Surrogate-model predictions

| crystal | symmetry | case | functional | result |
|---|---|---|---|---|
| SiC | F-43m | Cr_i(+2), 3C | ML-predicted r2SCAN | long-range migration barrier 3.18 eV |
| monoclinic HfO2 | - | W in interstitial configuration in the +3 charge state | estimated r2SCAN | migration enthalpy 2.81 eV |
| α-Al2O3 | - | boron at an aluminum site next to silicon at an oxygen site | estimated HSE06 | neutral complex dissociation energy 1.95 eV |